Rough figures, taken from calculations and perturbed at random

Calculations on the Si_Hf-Ti_Hf associate in monoclinic hafnium oxide in P21/c with approximate HSE06 hybrid DFT (remark: the host may rearrange around Si_Hf–Ti_Hf(+2)) yield a (+/2+) CTL above the VBM of 0.76 eV.
Calculations on Cl on O's site next to interstitial O in monoclinic ZrO2 in P21/c with approximate HSE06 hybrid DFT yield a (2−/−) CTL above the VBM of 5.4 eV.